Machine-learning estimates, not calculations

Al3Sc(111) on TaN(11−20) (ε-TaN structure); ML-r2SCAN+rVV10 (remark: this method has passed no lab check, and failed one on pairs that react); interfacial work of separation: 2.18 J/m^2